Estimated by a model fitted to DFT

ML-estimated r2SCAN+rVV10 gives the cubic Ca(110)/tetragonal SrBr2(001) interface (remark: this method failed a lab check: work of separation) a work of separation of 0.48 J/m².

ML-estimated r2SCAN+rVV10 predicts that the rhombohedral SrCN2(01-12)/orthorhombic CaTiO3(001) interface has a work of separation of 1.28 J/m².

ML-estimated r2SCAN+rVV10 gives Pnma SrRuO3(010) on R-3m Sb(0001) a work of separation of 1.03 J/m².

ML-estimated r2SCAN+rVV10 gives P63/mmc Cr2AlC(10-10) on Fm-3m ScSb(100) a work of separation of 1.24 J/m².

ML-estimated r2SCAN+rVV10 predicts that the cubic K2PtCl6(110)/monoclinic Ba3As14(010) interface has a work of separation of 0.55 J/m².

ML-estimated r2SCAN+rVV10 gives the hexagonal WC(10-10)/cubic Cr(100) interface a work of separation of 4.72 J/m².

ML-estimated r2SCAN+rVV10 gives Pnma ZrGe(010) on Cmcm HfSi2(010) a work of separation of 3.18 J/m².

ML-estimated r2SCAN+rVV10 predicts that molybdenum disilicide-structured WSi2(110) covered by Pd(111) (remark: this method has passed no lab check, and failed one on pairs that react) has a work of separation of 4.26 J/m².

ML-estimated r2SCAN+rVV10 predicts that the tetragonal CdSnAs2(110)/tetragonal CuGaTe2(110) interface has a work of separation of 1.14 J/m².

ML-estimated r2SCAN+rVV10 predicts that the cubic TbMg(100)/cubic RhSi(100) interface has a work of separation of 3.17 J/m².

ML-estimated r2SCAN+rVV10 gives the TiO2(100) [P42/mnm]/cubic ScNiSb(110) interface a work of separation of 1.24 J/m².

ML-estimated r2SCAN+rVV10 predicts that the tetragonal NbAs(101)/cubic SrMg(110) interface has a work of separation of 2.21 J/m².

ML-estimated r2SCAN+rVV10 gives the orthorhombic ThS2(100)/cubic TlBr(110) interface a work of separation of 0.5 J/m².

ML-estimated r2SCAN+rVV10 predicts that the trigonal GeO2(10-10)/orthorhombic AlGaN2(100) [wurtzite (11-20)] interface has a work of separation of 3.43 J/m².

ML-estimated r2SCAN+rVV10 predicts that the hexagonal ThIr5(10-10)/tetragonal Zr2Si(211) interface has a work of separation of 4.88 J/m².

ML-estimated r2SCAN+rVV10 gives Ti-terminated 211 MAX-structured Ti2AlN(0001) covered by Zr(0001) (remark: this method has passed no lab check, and failed one on pairs that react) a work of separation of 4.1 J/m².

ML-estimated r2SCAN+rVV10 predicts that P21/c MoO2(10-1) on I4/mcm Ta2Ni(110) has a work of separation of 4.05 J/m².

ML-estimated r2SCAN+rVV10 gives the orthorhombic Nb2C(100)/tetragonal BiOBr(001) interface (remark: this method failed a lab check: work of separation) a work of separation of 1.14 J/m².

ML-estimated r2SCAN+rVV10 predicts that the cubic SnTe(111)/cubic GaAs(111)B interface has a work of separation of 0.87 J/m².

ML-estimated r2SCAN+rVV10 predicts that the tetragonal TaRu(101)/orthorhombic YGe(001) interface has a work of separation of 2.62 J/m².

ML-estimated r2SCAN+rVV10 predicts that the cubic Ag(110)/cubic TmAu(111) interface has a work of separation of 2.33 J/m².

ML-estimated r2SCAN+rVV10 gives P42/mnm IrO2(100) on R-3m Bi(01-12) a work of separation of 1.69 J/m².

ML-estimated r2SCAN+rVV10 predicts that Fm-3m NdSb(100) on Fm-3m Al(100) has a work of separation of 1.18 J/m².

ML-estimated r2SCAN+rVV10 predicts that the trigonal Ta2C(0001)/hexagonal GaN(0001)A interface (remark: this method failed a lab check: work of separation) has a work of separation of 4.75 J/m².

ML-estimated r2SCAN+rVV10 predicts that the hexagonal NiSb(10-11)/hexagonal TaSi2(10-10) interface has a work of separation of 3.16 J/m².

ML-estimated r2SCAN+rVV10 predicts that the cubic Ti3AlN(110)/orthorhombic PtSi(101) interface has a work of separation of 4.04 J/m².

ML-estimated r2SCAN+rVV10 gives the rhombohedral Ba2BiSbO6(10-11)/rhombohedral RbTmO2(0001) interface a work of separation of 0.78 J/m².

ML-estimated r2SCAN+rVV10 predicts that the cubic ScPt(110)/orthorhombic Ca3GeO(121) interface (remark: this method failed a lab check: work of separation) has a work of separation of 1.22 J/m².

ML-estimated r2SCAN+rVV10 gives the cubic Li(110)/trigonal Li2ZrF6(10-11) interface (remark: this method failed a lab check: work of separation) a work of separation of 0.69 J/m².

ML-estimated r2SCAN+rVV10 gives the orthorhombic Cu2GeTe3(101)/hexagonal Ta3AlC2(0001) interface a work of separation of 2.79 J/m².

ML-estimated r2SCAN+rVV10 gives Pm-3m TbZn(111) on Fm-3m Au(100) a work of separation of 3.19 J/m².

ML-estimated r2SCAN+rVV10 predicts that the orthorhombic Cr3C2(101)/rhombohedral NaScO2(0001) interface (remark: this method failed a lab check: work of separation) has a work of separation of 0.61 J/m².